Rough figures, taken from calculations and perturbed at random.

Question: For S for Si in plane 1 (site 1, with 2 Ti and 3 Si as neighbours) at a contact of amorphous Ti0.33Si0.67 on Si, sample 1, what is the ΔE$_{seg}$ (bulk reference) in approximate r²SCAN (VASP, relaxed)? Answer: about -1.54 eV.
The approximate HSE06 + SOC number for the ΔE$_{seg}$ (bulk reference) of S_Si at the a-Ti$_{0.50}$Si$_{0.50}$/Si interface (wide sample 1, layer 1, site 7, nearest neighbors: 4 Ti, 3 Si) is -1.7 eV.
Checked the approximate HSE06 + SOC ΔE$_{seg}$ (bulk reference) for As for Si in plane 4 (site 1, with 1 Ge and 3 Si as neighbours) at a contact of amorphous Ti0.33(Si,Ge)0.67 on Si0.5Ge0.5, sample 4 and got -0.24 eV.
The predicted ΔE$_{seg}$ (bulk reference) for the In impurity occupying the Si site with 1 Ti, 1 Ge and 3 Si neighbours at the interface between Si$_{0.5}$Ge$_{0.5}$ and amorphous Ti$_{0.50}$(Si,Ge)0.50 (plane 1, site 2, wide sample 9), using approximate r²SCAN (VASP, relaxed), is -0.77 eV.
Going by approximate HSE06 + SOC, the ΔE$_{seg}$ (bulk reference) for the S dopant occupying Si site 1 in layer 3 of an amorphous Ti$_{0.33}$(Si,Ge)0.67 contact to Si$_{0.5}$Ge$_{0.5}$ (3 Ge and 1 Si nearest neighbors, sample 4) should be -1.6 eV.
With the approximate r²SCAN (VASP, relaxed, force limit: 0.015) functional, the ΔE$_{seg}$ (bulk reference) for Se for Si in the film (site 1, with 4 Ti and 3 Si as neighbours) at a contact of amorphous Ti0.50(Si,Ge)0.50 on Si0.5Ge0.5, sample 4 works out to about -2.3 eV.
We consider Sb_Ge at the a-Ti$_{0.50}$(Si,Ge)0.50/Si$_{0.5}$Ge$_{0.5}$ interface (wide sample 9, plane 2, site 7, neighbors: 1 Ti, 2 Ge, 1 Si), for which the approximate HSE06 + SOC ΔE$_{seg}$ (bulk reference) is -1.55 eV.
In this work, the ΔE$_{seg}$ (bulk reference) for the In-for-Si substitution at plane 2, site 4 (4-fold coordinated by Si) in a-Ti$_{0.50}$Si$_{0.50}$-on-Si contact sample 24 at the approximate HSE06 + SOC level is -0.8 eV.
